Surrogate-model predictions

crystal  method  remark  result
Mg(0001) on a N-terminated TaN(0001) (tungsten carbide structure) substrate  estimated r2SCAN+rVV10  this method has passed no lab check, and failed one on pairs that react  work of separation (WoS) 4.37 J/m²
trigonal HfS2(0001) covered by cubic Cr(111)  estimated r2SCAN+rVV10  this method failed a lab check: work of separation  work of interfacial separation 1.52 J/m²
orthorhombic CuSe2(101) covered by hexagonal ThIr5(0001)  estimated r2SCAN+rVV10  -  work of interfacial separation 2.99 J/m²
R32 Ni3S2(01-12) on Fm-3m Cu(111)  estimated r2SCAN+rVV10  -  work of interfacial separation 2.47 J/m²
orthorhombic Nb2B3(010) covered by tetragonal NbIr(100)  estimated r2SCAN+rVV10  -  work of interfacial separation 4.78 J/m²
orthorhombic MoP2(021) covered by cubic DyH2(111)  estimated r2SCAN+rVV10  -  work of interfacial separation 2.06 J/m²
P42/mnm TaO2(100) on Pm-3m Ti3AlC(100)  estimated r2SCAN+rVV10  -  work of interfacial separation 2.13 J/m²
tetragonal Zr3GeO8(001) covered by tetragonal Ba2ZrS4(001)  estimated r2SCAN+rVV10  -  work of interfacial separation 0.89 J/m²
cubic CdTe(100) covered by cubic TbNiSb(100)  estimated r2SCAN+rVV10  -  work of interfacial separation 1.25 J/m²
tetragonal AgLaOS(001) covered by cubic SrHg(100)  estimated r2SCAN+rVV10  this method failed a lab check: work of separation  work of interfacial separation 2.34 J/m²
cubic PaN(100) covered by tetragonal Mn2Au(001)  estimated r2SCAN+rVV10  -  work of interfacial separation 2.51 J/m²
R-3m As(0001) on P42/mnm ZnF2(101)  estimated r2SCAN+rVV10  this method failed a lab check: work of separation  work of interfacial separation 0.39 J/m²
rhombohedral KErTe2(10-11) covered by hexagonal Ti2AlN(0001)  estimated r2SCAN+rVV10  this method failed a lab check: work of separation  work of interfacial separation 1.43 J/m²
cubic TlBr(100) covered by cubic Rh(100)  estimated r2SCAN+rVV10  this method failed a lab check: work of separation  work of interfacial separation 1.05 J/m²
orthorhombic PtGe2(101) covered by cubic Co2FeAl(100)  estimated r2SCAN+rVV10  -  work of interfacial separation 3.49 J/m²
cubic Cs2ZrCl6(110) covered by cubic K2S(110)  estimated r2SCAN+rVV10  -  work of interfacial separation 0.23 J/m²
orthorhombic SrNbO3(100) covered by cubic Al(110)  estimated r2SCAN+rVV10  -  work of interfacial separation 1.91 J/m²
trigonal Ba3MgNb2O9(11-20) covered by cubic Cs2TeCl6(110)  estimated r2SCAN+rVV10  -  work of interfacial separation 0.68 J/m²
cubic PdCu3(110) covered by orthorhombic Hf3AlN(010)  estimated r2SCAN+rVV10  -  work of interfacial separation 4.49 J/m²
rhombohedral Bi3Se4(0001) covered by cubic Ag(111)  estimated r2SCAN+rVV10  -  work of interfacial separation 0.7 J/m²
cubic PdCu3(100) covered by cubic FeNi3(111)  estimated r2SCAN+rVV10  -  work of interfacial separation 3.74 J/m²
trigonal GeO2(10-11) covered by tetragonal Mo5Ge3(110)  estimated r2SCAN+rVV10  this method failed a lab check: work of separation  work of interfacial separation 2.43 J/m²
cubic Ni3Si(110) covered by monoclinic CoGe(110)  estimated r2SCAN+rVV10  -  work of interfacial separation 3.83 J/m²
R-3m B6As(10-11) on Fm-3m LiI(110)  estimated r2SCAN+rVV10  -  work of interfacial separation 0.73 J/m²
cubic PaAs(100) covered by cubic Ag(111)  estimated r2SCAN+rVV10  -  work of interfacial separation 1.68 J/m²
P42/mnm IrO2(100) on R3c BiFeO3(11-20)  estimated r2SCAN+rVV10  this method failed a lab check: work of separation  work of interfacial separation 3.11 J/m²
cubic CaF2(110) covered by orthorhombic BiNbO4(010)  estimated r2SCAN+rVV10  -  work of interfacial separation 0.63 J/m²
hexagonal Mg(0001) covered by cubic Mo3Si(110)  estimated r2SCAN+rVV10  -  work of interfacial separation 2.57 J/m²
tetragonal YSi2(103) covered by tetragonal NbIr(100)  estimated r2SCAN+rVV10  -  work of interfacial separation 4.28 J/m²
Ce(001) on a MoB2(10−14) (rhombohedral MoB2 type) substrate  estimated r2SCAN+rVV10  this method has passed no lab check, and failed one on pairs that react  work of separation (WoS) 3.44 J/m²
Pb(001) on a WSi2(101) (molybdenum disilicide type) substrate  estimated r2SCAN+rVV10  this method has passed no lab check, and failed one on pairs that react  work of separation (WoS) 1.4 J/m²
trigonal Te(10-10) covered by cubic YP(100)  estimated r2SCAN+rVV10  this method failed a lab check: work of separation  work of interfacial separation 0.57 J/m²